amorphous As39Ge16Te27Se18 | ML-r2SCAN with HSE06's shift (remark: a learned potential made the glass; this method failed a lab check) | estimated Tauc optical gap 0.87 eV
amorphous silicon phosphorus aluminum oxide (Si0.68P0.17Al0.15O2.01) | ML-r2SCAN with HSE06's shift (remark: a learned potential made the glass; this method failed a lab check) | estimated Tauc optical gap 7.44 eV